Surrogate-model predictions

A Ga–Li defect pair (Ga$_{B}$–Li$_{i}$) in BN (F$\bar{4}$3m) was studied in surrogate HSE06, where its E$_b$ (neutral pair from neutral constituents, energy cost of separating the pair) equals 1.31 eV.

A C–Mg defect pair (C$_{O}$–Mg$_{Be}$) in wurtzite BeO was studied in ML-HSE06, where its E$_b$ (C$_{O}$[2+] + Mg$_{Be}$[0] ⇌ (C$_{O}$-Mg$_{Be}$)[2+], energy cost of separating the pair) equals 1.02 eV.

Within estimated HSE06, a Li–F defect pair (Li$_{Hf}$–F$_{i}$) in HfO$_2$ (Pca2$_1$) (remark: shallow levels aren't counted) is found to have a (2−/1−) level relative to the valence band maximum of 1.5 eV.

Within ML-estimated HSE06, a Se–Se defect pair (Se$_{N}$–Se$_{O}$) in sinoite (Si$_2$N$_2$O) is found to have an E$_b$ (p-type limit, E$_F$ = E$_v$, energy cost of separating the pair) of -0.39 eV.